Estimated by a model fitted to DFT

[ML-estimated r2SCAN+rVV10] I-42m Cu2ZnSiTe4 (001)/R-3m TlBiS2 (10-14) junction: work of separation W_sep = 0.53 J/m^2